compound & functional & remark & predicted Tauc gap [eV] \\
\hline
amorphous Sb46Ta19S35 & ML-r²SCAN with HSE06's shift & a learned potential made the glass; this method failed a lab check & 0.98 \\
a-Hf$_{0.62}$W$_{0.22}$Ti$_{0.16}$O$_{2.22}$ & ML-r²SCAN with HSE06's shift & a learned potential made the glass; this method failed a lab check & 4.09 \\
a-Hf$_{0.89}$Mg$_{0.06}$Ti$_{0.05}$O$_{1.94}$ & ML-r²SCAN with HSE06's shift & a learned potential made the glass; this method failed a lab check & 4.64 \\
a-Si$_{0.68}$Na$_{0.23}$Ba$_{0.09}$O$_{1.565}$ & ML-r²SCAN with HSE06's shift & a learned potential made the glass; this method failed a lab check & 6.07 \\
amorphous Hf56Ti24Ta20 oxynitride with 23% N & ML-r²SCAN with HSE06's shift & a learned potential made the glass; this method failed a lab check & 3.48 \\
a-As$_{11}$S$_{80}$Te$_9$ & ML-r²SCAN with HSE06's shift & a learned potential made the glass; this method failed a lab check & 1.72 \\
a-Al$_{0.51}$Zr$_{0.28}$Nb$_{0.21}$O$_{1.85}$ & ML-r²SCAN with HSE06's shift & a learned potential made the glass; this method failed a lab check & 4.47 \\
a-Hf$_{0.62}$Sc$_{0.25}$Lu$_{0.13}$O$_{1.81}$ & ML-r²SCAN with HSE06's shift & a learned potential made the glass; this method failed a lab check & 5.46 \\
a-Ga$_4$Sb$_{36}$Se$_{34}$Te$_{26}$ & ML-r²SCAN with HSE06's shift & a learned potential made the glass; this method failed a lab check & 1.02 \\
a-Sn$_{0.69}$In$_{0.22}$W$_{0.06}$Zn$_{0.03}$O$_{1.92}$ & ML-r²SCAN with HSE06's shift & a learned potential made the glass; this method failed a lab check & 2.57 \\
a-As$_{13}$Ge$_{41}$Ta$_{46}$ & ML-r²SCAN with HSE06's shift & a learned potential made the glass; this method failed a lab check & 2.30 \\
amorphous Ge76B24 oxide & ML-r²SCAN with HSE06's shift & a learned potential made the glass; this method failed a lab check & 5.32 \\
amorphous Hf48Si38Al14 oxide & ML-r²SCAN with HSE06's shift & a learned potential made the glass; this method failed a lab check & 5.92 \\
a-Si$_{0.57}$Al$_{0.43}$O$_x$N$_y$ (N/(N+O) = 0.33) & ML-r²SCAN with HSE06's shift & a learned potential made the glass; this method failed a lab check & 5.41 \\
a-Ag$_4$Ge$_{33}$Se$_{24}$Si$_{39}$ & ML-r²SCAN with HSE06's shift & a learned potential made the glass; this method failed a lab check & 0.71 \\
a-Al$_{0.41}$Si$_{0.37}$B$_{0.22}$O$_x$N$_y$ (N/(N+O) = 0.11) & ML-r²SCAN with HSE06's shift & a learned potential made the glass; this method failed a lab check & 6.07 \\
amorphous Bi32As29Te39 & ML-r²SCAN with HSE06's shift & a learned potential made the glass; this method failed a lab check & 0.74 \\
a-Al$_{0.46}$Zr$_{0.35}$Ta$_{0.19}$O$_{1.865}$ & ML-r²SCAN with HSE06's shift & a learned potential made the glass; this method failed a lab check & 5.05 \\
a-Ge$_{24}$Se$_{46}$Te$_{30}$ & ML-r²SCAN with HSE06's shift & a learned potential made the glass; this method failed a lab check & 1.12 \\
a-Al$_{0.95}$Bi$_{0.05}$O$_{1.5}$ & ML-r²SCAN with HSE06's shift & a learned potential made the glass; this method failed a lab check & 5.00 \\
a-Ta$_{0.53}$Hf$_{0.32}$Zr$_{0.15}$O$_{2.265}$ & ML-r²SCAN with HSE06's shift & a learned potential made the glass; this method failed a lab check & 4.80 \\
a-Si$_{0.56}$B$_{0.24}$Ca$_{0.2}$O$_{1.68}$ & ML-r²SCAN with HSE06's shift & a learned potential made the glass; this method failed a lab check & 6.96 \\
amorphous Cu81Ca7B6Ga6 oxynitride with 75% N & ML-r²SCAN with HSE06's shift & a learned potential made the glass; this method failed a lab check & 2.29 \\
a-Ta$_{0.48}$Al$_{0.37}$La$_{0.15}$O$_{1.98}$ & ML-r²SCAN with HSE06's shift & a learned potential made the glass; this method failed a lab check & 4.98 \\